These calculated values have been blurred a little, so none is exact

crystal, space group, system, functional, remark, result
wurtzite GaN, P63mc, Fe on Ga's site next to interstitial F, approximate HSE06, Fe_Ga–F_i(+1) can rearrange into a lower defect; Fe_Ga–F_i can rearrange into a lower defect, transition level above valence band (+1/0) -0.54 eV
ordered Hf0.5Zr0.5O2, Pc, "C substituting for O neighboring Ti substituting for Hf, ordered arrangement of the alloy atoms", approximate HSE06, -, binding energy (positive if they attract) (C_O(+2) + Ti_Hf(0) → C_O–Ti_Hf(+2)) 1.43 eV